Surrogate-model predictions

ML-estimated DFT-HSE06 gives the N–Mn complex (N_i–Mn_Hf) in monoclinic HfO2 (#14) (remark: shallow levels aren't counted) a (6−/5−) level relative to the valence band maximum of 5.69 eV.
ML-estimated DFT-HSE06 gives diffusion of Si-site Co via Si vacancies in 4H-SiC (3+ charge state) a migration barrier of 5.61 eV.
ML-predicted DFT-HSE06 gives the Zn–Cd complex (Zn_Hf–Cd_Hf) in ordered Hf0.5Zr0.5O2 (#7) (an ordered alloy) an E_bind (Cd_Hf• + Zn_Hf•• → (Cd_Hf-Zn_Hf)•••, positive = bound) of 0.43 eV.
ML-DFT-HSE06 predicts that the In–Mo complex (In_i–Mo_In) in bixbyite In2O3 has an E_bind (Mo_In• + In_i••• → (Mo_In-In_i)••••, positive = bound) of -0.83 eV.
ML-estimated DFT-HSE06 predicts that the Cu–vacancy complex (Cu_i–V_S) in zinc blende ZnS (remark: shallow levels aren't counted) has a (+/3+) level relative to the valence band maximum of 0.74 eV.
ML-estimated DFT-HSE06 predicts that the Fe–As complex (Fe_Si–As_Si) in diamond cubic Si has an E_bind (Fermi level at the valence band maximum, positive = bound) of -0.02 eV.
ML-estimated DFT-HSE06 predicts that the Zn–Na complex (Zn_Zr–Na_Zr) in monoclinic ZrO2 has an E_bind (Na_Zr′ + Zn_Zr′′ → (Na_Zr-Zn_Zr)′′′, positive = bound) of 0.64 eV.
estimated DFT-HSE06 gives interstitial S (S_i) diffusion in bixbyite Y2O3 (2- charge state) a migration barrier of 1.66 eV.
ML-predicted DFT-HSE06 gives the N–Li complex (N_O–Li_Si) in α-quartz SiO2 an E_bind (Li_Si• + N_O× → (Li_Si-N_O)•, positive = bound) of 4.04 eV.
estimated DFT-HSE06 gives a vacancy of N next to interstitial C in wurtzite GaN (P63mc) an E_bind (Fermi level at the valence band maximum, positive = bound) of -0.27 eV.
estimated DFT-HSE06 gives Si on Ga's site next to interstitial Fe in zinc-blende GaAs (F-43m) an E_bind (Si_Ga• + Fe_i• → (Si_Ga-Fe_i)••, positive = bound) of -0.33 eV.
surrogate DFT-HSE06 gives a vacancy of Al next to interstitial vanadium (V, which isn't a vacancy) in alpha-Al2O3 (R-3c) (remark: shallow levels aren't counted) a (2−/−) level's depth below the conduction band minimum of 2.54 eV.